Values estimated by a neural network for real and hypothetical materials (not calculations)

compound	space group	system	theory	remark	result
Cs₂WO₄	#5	copper atom occupying a tungsten lattice site	an ML model of the study of a defect (r2SCAN+rVV10, against HSE06's band edges)	further charges may be stable	formation energy of the defect with the Fermi level at mid-gap, under growth conditions that favour it 2.75 eV
CsZn₄Fe₅S₁₂	#1	(110) face	ML-r²SCAN	-	E_surf 0.42 J/m²
La₄O₄Se₃(100) [Amm2]/HoNiSb(110) [F4̄3m] heterointerface	-	-	ML-r2SCAN+rVV10 with HSE06 band edges	4f levels left out	valence-band edge of the film above that of the substrate -1.58 eV
SiO₂-Al₂O₃-B₂O₃-BaO glass (23.9 mol% Al₂O₃, 7.7 mol% BaO and 5.2 mol% B₂O₃, balance SiO₂)	-	-	ML-r2SCAN with HSE06's shift	a learned potential made the glass; this method failed a lab check	predicted band gap energy by the Tauc method 6.61 eV
BaZnB₂Se₆	#9	-	ML-r2SCAN and r2SCAN+rVV10	-	ε_inf 5.71
monolayer SnSe on Al(110)	-	-	ML-r2SCAN+rVV10	-	work of adhesion W_adh for rigid separation 1.04 J/m²
Y₃Si₅ contact on AlN(101̄0)	-	-	ML-r2SCAN with HSE06 band edges	this method failed a lab check	electron Schottky barrier 2.32 eV
SrTiIr₂Al	#119	-	ML-r²SCAN	-	resistivity ρ at 300 K 41.6 micro-ohm cm
ZnCr₄CoO₈	#46	-	ML-HSE	-	predicted E_gap 3.95 eV
TiNiSb₂	#62	(001) face	ML-r²SCAN	-	F adsorption energy (r2SCAN) -1.05 eV
film of TiAl(101) on Co-ended CoSi(111)	-	-	ML-r2SCAN+rVV10	this method failed a lab check	ideal work of separation 3.70 J/m²
Ti2Sc3Ru	P63/mmc	-	ML-r²SCAN	-	unscreened plasma frequency 2.06 eV
β-Al0.5In0.25Ga1.25O3/β-Al1.5Ga0.5O3 on β-Al0.75In0.25GaO3(001)	-	-	an ML model of a dielectric-dependent hybrid+SOC	this method failed a lab check	conduction-band edge of the second layer above that of the first layer 1.07 eV
film of Pd(001) on MoB₂(011̄2)	-	-	ML-r2SCAN+rVV10	this method failed a lab check	ideal work of separation 4.15 J/m²
Zr2Ti3GeS2	P-6m2	-	ML-r²SCAN	-	unscreened plasma frequency 2.40 eV
Te₄₇P₃₀Ge₂₃ glass	-	-	ML-r2SCAN+rVV10	a learned potential made the glass	energy of formation ΔEf 0.13 eV/atom